Estimates, from a fitted model

# ML-estimated Poisson's ratio; ML-estimated shear modulus G [GPa]; ML-estimated mean atomic volume [Å³]; ML-estimated room-temperature thermal conductivity [W/(m K)]
DyFe4Co3C5 is 0.29, 100, 10.25, 8.3
Eu0.92Fe0.08 is 0.23, 8, 43.3, 1.00
Pd0.01Cu0.99 is 0.34, 48, 11.78, 361
cubic Mn3.04Al0.88Ta0.0368Mo0.0432 (Pm-3m) is 0.22, 70, 13.35, 9.0
Ba0.92Ni4Sb8.5Sn3.5 is 0.26, 43, 23.5, 13.8
Ni3SbS4 is 0.28, 36, 16.41, 6.7
hexagonal Hf0.03Zr0.97 (P6_3/mmc) is 0.33, 37, 23.3, 19.5
iodine(III) fluoride is 0.25, 9, 17.30, 1.14
Ag2S0.99Se0.01 is 0.42, 12, 18.85, 0.357
ZrN0.094C0.846 is 0.19, 170, 13.23, 27.3
Hf6V4C7N3 is 0.21, 170, 11.20, 14.4
Sr0.4Ba0.6O is 0.27, 43, 19.42, 2.10
Fe0.15V0.85 is 0.35, 63, 13.24, 28.9
Ni4Sb6.5Sn5.5 is 0.28, 44, 22.5, 29.7
Ga3P7 is 0.21, 47, 18.83, 5.8
Zr0.75Sb0.25O0.967 is 0.30, 63, 14.96, 6.2